None of the values below was calculated or measured; each is a machine-learned estimate of what the named method would yield. Some random noise has been added.

What does surrogate r2SCAN give for the film-substrate work of separation (including relaxation, with the impurity remaining on the surface where it is more stable) of Nb(110) on matlockite-type LaOCl(001) with B at 2/3 monolayer coverage between them (remark: not checked against measurements)? 0.3 J/m².
Surrogate r2SCAN+rVV10 relaxed separation energy per unit area for the Cr(110)/TiB(101) (FeB structure) interface with S at a coverage of 2/3 ML (remark: this method has passed no lab check, and failed one on pairs that react): 1.4 J/m2.
Checked the surrogate r2SCAN+rVV10 interfacial work of separation (both surfaces relaxed, impurity retained by the one that binds it more strongly) for Au(001) on rhombohedral trifluoride-type AlF3(01-12) with an amount of O equivalent to 0.29 ML where the two meet (remark: this method failed a lab check: a work of adhesion's change between two substrates) and got 0.61 J/m2.
The relaxed separation work (lower of the values for leaving the impurity on the film or on the substrate) obtained with surrogate r2SCAN+rVV10 for a layer of Co(0001) on a substrate of tetragonal zirconia-type ZrO2(001) with C at a dose of 1.2e15 cm^-2 sandwiched between them (remark: this method failed a lab check: a work of adhesion's change between two substrates) is 0.52 J/m2.
For the interface between Bi(0001) and NiSi(111) (MnP structure) containing C at a coverage of 1.29 ML (remark: not checked against measurements), the relaxed separation energy per unit area expected from surrogate r2SCAN is 0.4 J/m².
The surrogate r2SCAN+rVV10 number for the relaxed separation energy per unit area of the NiAl(110)-on-TiC(110) (rock salt structure) interface carrying 0.21 ML of O (remark: this method has passed no lab check, and failed one on pairs that react) is 3.49 J/m2.
The short answer is that the surrogate r2SCAN relaxed work of separation (cost per unit area of detaching the film, with the impurity on the more favourable face) for Pt(111) in contact with rhombohedral trifluoride-type AlF3(01-12) across an interface containing C at an areal density of 11.1 nm^-2 (remark: not checked against measurements) is 0.3 J/m².
For the interfacial work of separation (both surfaces relaxed, impurity retained by the one that binds it more strongly) of the interface between In(101) and TiSi-ended Mn5Si3-type Ti5Si3(0001) containing N at a coverage of 3/4 ML (remark: this method has passed no lab check, and failed one on pairs that react), surrogate r2SCAN+rVV10 yields 1.1 J/m².
Entry for the interface between Rh(111) and β-NaFeO2-type LiGaO2(010) containing 8.7 atoms/nm² of Mg (remark: this method failed a lab check: a work of adhesion's change between two substrates): surrogate r2SCAN+rVV10 relaxed work of adhesion = 2.4 J/m².
If you need the impurity-modified work of separation for the In(101)/Al-ended aluminium diboride-type AlB2(0001) stack with 5.7 atoms of P per square nanometre between the layers (remark: not checked against measurements), surrogate r2SCAN gives 0.54 J/m².
Next is Cr(110) on rock salt-type TiN(110) with 6.6 atoms/nm² of F between them (remark: not checked against measurements), where surrogate r2SCAN puts the relaxed work of separation (cost per unit area of detaching the film, with the impurity on the more favourable face) at 0.67 J/m².
The entry for an interface holding a sheet density of 6.9e14 B atoms per cm² between Pd(001) and Li3PO4(010) (lithiophosphate structure) (remark: this method failed a lab check: a work of adhesion's change between two substrates) records the surrogate r2SCAN+rVV10 relaxed interfacial work of separation as 0.9 J/m2.
For a layer of Ag(001) on a substrate of TeO2(101) (paratellurite structure) with H impurities at 4.6e14 cm⁻² sandwiched between them (remark: not checked against measurements), the surrogate r2SCAN relaxed film-substrate work of separation is about 0.4 J/m2.
Surrogate r2SCAN+rVV10 puts the relaxed work of separation for Ag(001) in contact with delafossite-type PtCoO2(01-12) across an interface containing 4.6e14 F atoms per square centimetre (remark: this method has passed no lab check, and failed one on pairs that react) at about 1.7 J/m2.
In the surrogate r2SCAN description of a film of CuAu(101) on WO2(100) (tugarinovite structure) with 4.3 atoms of H per square nanometre at the interface (remark: not checked against measurements), the relaxed separation work (lower of the values for leaving the impurity on the film or on the substrate) is 0.94 J/m².
Note that the surrogate r2SCAN+rVV10 impurity-modified work of separation for the Ag(001)-on-rutile-type MgF2(110) interface carrying 1.2e15 atoms/cm² of H (remark: this method failed a lab check: a work of adhesion's change between two substrates) is about 0.3 J/m2.
If you need the relaxed interfacial work of separation for Pt(001) bonded to GaPO4(01-12) (berlinite structure) with 11.2 atoms/nm² of O in between (remark: this method failed a lab check: a work of adhesion's change between two substrates), surrogate r2SCAN+rVV10 gives 0.4 J/m².
The predicted separation energy per unit area (after relaxation, impurity kept on the side that minimizes the energy) for an interface holding 10.7 atoms/nm² of B between Ni(111) and SnO2(100) (rutile structure) (remark: this method failed a lab check: a work of adhesion's change between two substrates), using surrogate r2SCAN+rVV10, is 2.9 J/m2.
